In place of calculations or measurements, all entries below give a machine-learned model's estimate of what the named method would yield. Some random noise has been added.

For one As atom in place of a host Ti atom and Ba on the Ti sublattice in adjacent positions in the rutile TiO2 lattice (remark: all defects neutral), the pairwise binding energy expected from estimated HSE06 is 3.14 eV.
Next is Bi occupying one O site as a nearest neighbour of the W_i defect in GeO2 (P3121), where estimated HSE06 puts the pair binding energy (neutral charge states, negative if unbound) at 1.9 eV.
Q: What is the estimated HSE06 pair binding strength (energy by which the neutral pair lies below its separate neutral constituents) for an interstitial H atom with substitutional B on the La site as its nearest neighbour in hexagonal La2O3? A: about 1.64 eV.
The value we adopt for the estimated HSE06 defect-pair binding energy of the nearest-neighbour pair of an interstitial Ti atom and Cl substituting for O in tetragonal SrTiO3 (remark: all defects neutral) is 0.4 eV.
The predicted binding energy (neutral pair relative to its separate neutral parts, positive if bound) for the Hf_B substitutional defect and Re occupying one B site on neighbouring sites in bulk hexagonal BN, using estimated HSE06, is about 1.41 eV.
The estimated HSE06 binding energy (energy released when two neutral defects form a neutral pair) for a pair of adjacent defects in bulk 2H-WSe2 comprising an interstitial N atom and the In_W substitutional defect is 1.2 eV.
For a system consisting of a complex of one C atom in place of a host O atom and the Al interstitial at nearest-neighbour separation in ZrSiO4, the estimated HSE06 neutral binding energy (referenced to the two isolated neutral defects, positive if pairing is favoured) is 5.5 eV.
For Sr occupying one Hf site immediately neighbouring the Se_O substitutional defect in hafnon, HfSiO4, the estimated HSE06 binding energy (separated minus paired, all defects neutral) is 1.29 eV.
Estimated HSE06 | Br occupying one O site paired with Br on the O sublattice at nearest-neighbour distance in β-Ga2O3 | pair dissociation energy (energy needed to split the neutral pair into isolated neutral defects) | about -1.7 eV
Question: For one Ti atom adsorbed on the sheet and a single S adatom side by side in monolayer MoSe2, what is the defect-pair binding energy (all species neutral, positive for attraction) in estimated HSE06? Answer: 3.2 eV.
This section concerns the 1NN complex of one Ta atom in an interstitial position with the Mo interstitial in Ga2O3 (C2/m), whose neutral-pair binding energy in estimated HSE06 is about 0.2 eV.
